CuGa6N6H4O2 in bilayer form by ML-r2SCAN+rVV10 (remark: this method failed a lab check) => work of separation 0.427 J m-2